Values estimated by a neural network for materials that may not exist.

Task: estimate the ML-r2SCAN result for CIn4N (#12).
Answer: room-temperature resistivity 24.4 micro-ohm cm

Task: estimate the ML-r2SCAN result for GaLaPt (#62).
Answer: room-temperature resistivity 72 micro-ohm cm